# Learned estimates of DFT results for possibly hypothetical materials

[ML-r2SCAN] Hf₃Sc₃Ta₇Si₄ (space group Ima2, orthorhombic): density = 11 g/cm³
[ML-r2SCAN] Cs₂PaSe₃ (space group Cmcm, orthorhombic): density = 5.1 g/cm³
[ML-r²SCAN+rVV10] Nb₂MoSe₆ (space group Cm, monoclinic): density = 6.5 g/cm³
[ML-r2SCAN] Mg8Sc12Al3Zn2Rh5 (space group P-3m1): density = 4.2 g/cm³